Neither calculated nor measured, every value below is a machine-learned model's estimate of what the named method would find. Some random noise has been added.

The entry for Al-ended aluminium diboride-type AlB2(0001) covered first with C at a coverage of 1/3 ML and then with CoAl(110) (remark: this method has passed no lab check, and failed one on pairs that react) records the surrogate r2SCAN+rVV10 relaxed separation energy per unit area as 3.0 J/m2.
[surrogate r2SCAN] The segregation energy (final minus initial energy as the dopant leaves the semiconductor interior for the best interface site) for an extra Mn atom between lattice sites at the Ru2Si/SiGe(001) interface (remark: an idealized interface) is about -2.51 eV.
For reference, the surrogate HSE06 neutral-pair binding energy for a single N atom replacing O as a nearest neighbour of the Ag interstitial in SnO2 is 2.52 eV.
Here the dopant segregation energy (best interface site relative to the semiconductor interior, negative if the interface is preferred) for interstitial Hf at the Ge(111) face beneath a layer of PtGe2 (remark: an idealized interface) is given by surrogate r2SCAN as about -3.01 eV.
The entry for the Ti(0001)/rock salt-type HfC(001) interface after the addition of S at 1/4 monolayer coverage (remark: not checked against measurements) records the surrogate r2SCAN work of separation (relaxed, with the impurity staying on whichever surface gives the lower energy) as 2.5 J/m².
For the interface between Tl(0001) and rhombohedral MoB2-type MoB2(01-12) containing H at a coverage of 1.33 ML (remark: this method has passed no lab check, and failed one on pairs that react), the relaxed separation energy per unit area at the surrogate r2SCAN+rVV10 level of theory is 1.0 J/m2.
[surrogate HSE06] The pair stabilization energy (energy saved by combining two neutral defects into a neutral complex) for one Li atom in place of a host Si atom as a nearest neighbour of a single Y atom replacing Ge in SiGe is 3.34 eV.
The short answer is that the surrogate HSE06 association energy (energy released on pairing, with all species neutral) for one Ca atom in place of a host Si atom and the Si vacancy in adjacent positions in the SiO2 (P3221) lattice is 3.06 eV.
As for the nearest-neighbour configuration of the vanadium-on-Si substitution and Ru on the Si sublattice in SiGe, ordered as zinc blende (the real alloy is random), the association energy (energy released on pairing, with all species neutral) with surrogate HSE06 comes out at 1.2 eV.
Entry for the Au interstitial at the interface between FeGe and Ge(001) (remark: an idealized interface): surrogate r2SCAN segregation energy per atom (most stable interface position minus a position inside the semiconductor) = about -2.27 eV.
The short answer is that the surrogate r2SCAN interface segregation energy for S at a site normally held by Si located at the Si(111)/Zr2Cu boundary (remark: an idealized interface) is -2.46 eV.
With surrogate HSE06, the defect-defect binding energy for InGaAs2 containing a vacancy on the As sublattice and B at a site normally held by In as nearest neighbours (remark: all defects neutral) is 0.3 eV.
With exchange and correlation described by surrogate r2SCAN, the interfacial work of separation (both surfaces relaxed, impurity retained by the one that binds it more strongly) for an overlayer of Co(0001) on X1 oxyorthosilicate-type La2SiO5(100) with 6.7 atoms of F per square nanometre at the buried interface (remark: not checked against measurements) is 0.7 J/m².
With surrogate r2SCAN, the relaxed work of separation (impurity left on the energetically preferred surface) for the Sn(100)-on-Si3N4(0001) (β-silicon nitride structure) interface carrying 8.7 atoms/nm² of Al (remark: not checked against measurements) is 1.2 J/m2.
Surrogate HSE06 puts the pair dissociation energy (energy needed to split the neutral pair into isolated neutral defects) for substitutional S on the As site next to a single Zr atom replacing In in InGaAs2 (P-4m2) at 0.76 eV.
Entry for Ga on a host lattice site at the interface of amorphous Zr0.7La0.3O1.85 on Si(001) (remark: an idealized interface; a learned potential made the glass): surrogate r2SCAN bulk-to-interface segregation energy = 0.26 eV.
What does surrogate r2SCAN give for the segregation energy (negative when the best interface site is more stable than a site inside the semiconductor) of the B_i defect located at the SiGe(001)/Sb (arsenic type) boundary (remark: an idealized interface)? about -3.5 eV.
Evaluating the interstitial-to-cluster binding energy for Zn at an interstitial site attached to a dopant-vacancy complex of composition InV in Si (Fd-3m) (remark: all defects neutral) with surrogate HSE06 gives 4.0 eV.
